Surrogate-model predictions

Task: estimate the ML-r2SCAN+rVV10 result for Cr(110) on Mo2N(001) (anti-anatase structure) (remark: this method failed a lab check).
Answer: work of separation W_sep 3.82 J/m^2